According to ML-r2SCANh, Zn40PbSi7O32 [Cm] has a predicted SOC-corrected band gap of 0.73 eV. According to ML-DFT-r2SCAN, Sr3TaSb7 [P4/mbm] has a predicted SOC-corrected band gap of 0.00 eV.